Provenance: each value below was estimated by a machine-learned model emulating the named method, and none was calculated or measured. Some random noise has been added.

Result for Au(111) on BaSO₄(100) with an amount of B equivalent to 0.93 ML between them (remark: this method failed a lab check: a work of adhesion's change between two substrates), ML-r2SCAN+rVV10 level, film-substrate work of separation (including relaxation, with the impurity remaining on the surface where it is more stable): 0.8 J/m^2.
Result for MgF₂(100) covered first with B at a coverage of 0.91 ML and then with Ga(010) (remark: this method failed a lab check: a work of adhesion's change between two substrates), ML-r2SCAN+rVV10 level, relaxed work of separation (cost per unit area of detaching the film, with the impurity on the more favourable face): about 0.32 J/m^2.
In this work, the interfacial work of separation (both surfaces relaxed, impurity retained by the one that binds it more strongly) for the Ag(111)/LaAlO₃(101̄4) boundary decorated with 1/3 ML of Cl (remark: not checked against measurements) at the ML-DFT (r2SCAN) level is 0.44 J/m^2.
The entry for a layer of Ca(111) on a substrate of B-terminated W₂B(001) with 9.7e14 Zr atoms per square centimetre sandwiched between them (remark: this method has passed no lab check, and failed one on pairs that react) records the ML-r2SCAN+rVV10 relaxed separation work as about 1.8 J/m^2.
The separation energy per unit area (after relaxation, impurity kept on the side that minimizes the energy) for Al-terminated Nb₂AlC(0001) covered first with Cl at a dose of 1.3e15 cm^-2 and then with Bi(0001) (remark: not checked against measurements), according to ML-DFT (r2SCAN), is about 0.2 J/m^2.
This section concerns a layer of Au(111) on a substrate of Ti-terminated TiB₂(0001) with 1.3e15 atoms/cm² of B sandwiched between them (remark: this method has passed no lab check, and failed one on pairs that react), whose relaxed separation work (lower of the values for leaving the impurity on the film or on the substrate) in ML-r2SCAN+rVV10 is 2.6 J/m^2.
The short answer is that the ML-DFT (r2SCAN) relaxed work of separation (impurity left on the energetically preferred surface) for the Cu(111)/α-cristobalite-type SiO₂(101) interface with S at an areal density of 3.7 nm^-2 (remark: not checked against measurements) is 0.2 J/m^2.
ML-DFT (r2SCAN) | the Rh(001)/O-terminated PdCoO₂(0001) interface with Cl at a coverage of 2/3 ML (remark: not checked against measurements) | work of separation (relaxed separated slabs minus the joined interface, per unit area, with the impurity on its preferred side) | about 0.1 J/m^2
The ML-DFT (r2SCAN) result for the work of separation of an interface holding 0.57 ML of S between Ca(111) and Ti-terminated Ti₂AlC(0001) (remark: not checked against measurements) is 1.71 J/m^2.
System: Cd(0001) bonded to B-terminated NbB₂(0001) with an amount of H equivalent to 3/4 ML in between (remark: not checked against measurements); functional: ML-DFT (r2SCAN); work of separation (relaxed separated slabs minus the joined interface, per unit area, with the impurity on its preferred side): about 0.2 J/m^2.
Going by ML-r2SCAN+rVV10, the work of separation for the Ti(0001)/HfC(001) interface after the addition of C at a coverage of 0.20 ML (remark: this method has passed no lab check, and failed one on pairs that react) should be about 3.5 J/m^2.
For the impurity-modified work of separation of an overlayer of Pd(111) on tetragonal zirconia-type HfO₂(101) with a sheet density of 1.1e15 F atoms per cm² at the buried interface (remark: not checked against measurements), ML-DFT (r2SCAN) yields 1.70 J/m^2.
Going by ML-DFT (r2SCAN), the impurity-modified work of separation for a layer of Sn(100) on a substrate of Ta₂O₅(100) with a sheet density of 1.2e15 Si atoms per cm² sandwiched between them (remark: not checked against measurements) should be 0.4 J/m^2.
According to ML-DFT (r2SCAN), the relaxed adhesion energy (work per area to split the interface, minimized over which surface keeps the impurity) for TiAl(101)/YF₃(010) with 8.1 atoms of S per square nanometre between film and substrate (remark: not checked against measurements) equals 0.2 J/m^2.
